Formula	Symmetry	Case	Functional	Remark	Result
SrInAlO4 (11-20) surface	No. 160	-	ML-r2SCAN	-	ionization energy 5.26 eV
LaIr5/AlSb(001)	-	-	ML-r2SCAN	-	γ_int -0.70 J/m²
Ac2MgMnO6	Fm-3m	-	ML-HSE06	-	predicted energy band gap 3.83 eV
Zn(0001)/LiYF4(101)	-	-	ML-r2SCAN+rVV10 with HSE06 band edges	-	Φ_Bn 3.87 eV
IrZnGa4	No. 140	-	ML-r2SCAN	-	ω_p 4.58 eV
Ca7Be6Ga2Ni3Pd9 (1 0 1) surface	No. 6	-	ML-r2SCAN	-	surface energy per unit area 1.11 J/m²
70.1SiO2–22.1In2O3–7.8P2O5 glass (mol%)	-	-	ML-r2SCAN with HSE06's shift	a learned potential made the glass; this method failed a lab check	predicted E_g (Tauc) 4.28 eV
Hf2Si/4H-SiC(000-1)	-	-	ML-r2SCAN with HSE06 band edges	this method failed a lab check	Φ_Bn 1.05 eV
C20H22MnN12S4	No. 2	-	ML-r2SCAN+rVV10	-	conduction-band effective mass 7.7 m_e
Sr2NBr	No. 166	-	ML-HSE06	-	predicted energy band gap 2.88 eV
K4Na2Hf3Te3O18	No. 14	-	ML-r2SCAN	-	hole mass 4.9 m_e
CsYS2	R-3m	(10-14) surface, from the bulk band edges	ML-r2SCAN+rVV10	-	ionization energy 4.63 eV
Ni3Ru on amorphous ZrO2	-	-	ML-r2SCAN	a learned potential made the glass; this method failed a lab check	effective metal work function 4.41 eV
Ta2Ni3Cu (0 0 1) surface	No. 129	-	ML-RPBE	-	hydrogen adsorption energy calculated with the RPBE functional -0.47 eV
glassy Zr72Co16Si12	-	-	ML-r2SCAN	a learned potential made the glass; the modulus is about 15% above a fully relaxed glass's	elastic modulus (E) 88 GPa
Pb5VO6 (1 3 1) surface	No. 12	from the bulk band edges	ML-HSE06	-	ionization energy 4.09 eV
orthorhombic Rb2ZnCl4(001)/cubic InP(111)A heterojunction, lattice match 2	-	-	ML-r2SCAN+rVV10 with HSE06 band edges	-	valence band offset of Rb2ZnCl4 with respect to InP -3.41 eV
InSiSe3	P-31m	Se migration by the vacancy mechanism, charge: -2, path: the easiest	ML-r2SCAN+rVV10 on a learned potential's paths	-	barrier height for migration 1.53 eV
In0.3125Ga0.6875As0.8125Sb0.1875/In0.75Ga0.25As0.625P0.375 heterojunction grown on InP(001)	-	-	ML-HSE06+SOC	this method failed a lab check	valence band offset of In0.3125Ga0.6875As0.8125Sb0.1875 with respect to In0.75Ga0.25As0.625P0.375 0.33 eV
Im-3m K(110) on P-4m2 CdZnTe2(100) [zincblende (110)]	-	-	ML-r2SCAN+rVV10 with HSE06 band edges	this method failed a lab check	Φ_Bn 0.30 eV
Li2C2O4·8H2O	No. 2	neutral hydrogen vacancy, H-rich regime	ML-r2SCAN	-	energy of formation 2.33 eV
Ta4Fe2Co9Rh9	No. 35	-	ML-r2SCAN	-	predicted energy band gap 0.00 eV
Ba20Ga5Rh7O44	No. 164	-	ML-r2SCAN+rVV10	-	average linear thermal expansion coefficient at 300 K 11.3 10⁻⁶/K
In0.3125Ga0.6875As/In0.25Al0.75As on ZnSe(110)	-	-	ML-HSE06+SOC	this method failed a lab check	conduction band offset of In0.25Al0.75As with respect to In0.3125Ga0.6875As 0.31 eV
Hf2SnN	No. 63	paired Sn-on-Hf and Hf-on-Sn antisites, charge: 0	ML-r2SCAN	-	E_f (close antisite pair) 4.12 eV
ordered Cd0.5Zn0.5S	No. 156	-	ML-HSE06	-	high-frequency relative permittivity 5.16
AlAs0.5625Sb0.4375/In0.6875Ga0.3125As0.375P0.625 heterojunction grown on GaAs(001)	-	-	ML-HSE06+SOC	this method failed a lab check	conduction band offset of In0.6875Ga0.3125As0.375P0.625 with respect to AlAs0.5625Sb0.4375 -0.27 eV
Na2Cu2PoO6	No. 12	-	ML-HSE06	-	predicted energy band gap 2.44 eV
FeVTe	F-43m	-	ML-r2SCAN	-	ω_p 2.76 eV
Ag3Zn2Be2Al3S10 (1 1 0) surface	No. 122	-	ML-r2SCAN	-	ionization energy 6.23 eV
Sc2CaGe2	No. 127	-	ML-r2SCAN	-	compression modulus 74 GPa
Ba2SiS4	No. 11	-	ML-r2SCAN and r2SCAN+rVV10	-	high-frequency relative permittivity 4.39